Surrogate-model predictions

crystal, symmetry, system, method, remark, result
TaC, Fm3̄m, "vacancy-mediated Pd diffusion on the Ta sublattice, rock-salt", ML-estimated DFT-r2SCAN, -, migration barrier 4.28 eV
c-Si, -, B-Li pair (B(Si)–Liᵢ), ML-estimated DFT-HSE06, -, binding energy (energy released on pairing) for neutral pair from neutral constituents 1.48 eV
ceria (CeO₂), -, I-O pair (I(O)–Oᵢ), surrogate DFT-HSE06, -, binding energy (energy released on pairing) for I(O) (q = +1) + Oᵢ (q = -2) → (I(O)-Oᵢ) (q = -1) 0.93 eV
2H-WSe₂, P6₃/mmc, N-F pair (N(Se)–Fᵢ), ML-predicted DFT-HSE06, -, binding energy (energy released on pairing) for N(Se) (q = 0) + Fᵢ (q = -1) + h⁺ → (N(Se)-Fᵢ) (q = 0) 0.3 eV
hexagonal La2O3, P-3m1, Al on La's site next to interstitial Cl, ML-estimated DFT-HSE06, -, binding energy (energy released on pairing) for E_F at the CBM 0.21 eV
SiC, P63mc, "N migration by the interstitial mechanism, 4H, charge +1", estimated DFT-r2SCAN, -, migration barrier 2.43 eV
monoclinic ZrO₂, -, vacancy-K pair (V(Zr)–Kᵢ), ML-predicted DFT-HSE06, -, binding energy (energy released on pairing) for neutral pair from neutral constituents 5.33 eV
hexagonal GaN, -, Fe-Y pair (FeGa–YGa), ML-predicted DFT-HSE06, -, binding energy (energy released on pairing) for E_F at the VBM 0.13 eV
bixbyite In2O3, Ia-3, Ba on In's site next to S on O's site, ML-predicted DFT-HSE06, -, binding energy (energy released on pairing) for Ba(In) (q = -1) + S(O) (q = 0) → (Ba(In)-S(O)) (q = -1) 0.11 eV
cubic diamond (C), -, La-Se pair (LaC–SeC), estimated DFT-HSE06, -, binding energy (energy released on pairing) for La(C) (q = -1) + Se(C) (q = 0) → (La(C)-Se(C)) (q = -1) 1.18 eV
c-BN, -, In atom occupying a B lattice site complexed with an interstitial vanadium atom, surrogate DFT-HSE06, -, binding energy (energy released on pairing) for In(B) (q = 0) + vanadiumᵢ (q = -1) → (In(B)-vanadiumᵢ) (q = -1) 1.2 eV
2H-AlN, -, C-W pair (CN–WAl), estimated DFT-HSE06, shallow levels aren't counted, (0/-) acceptor level above the valence band 4.8 eV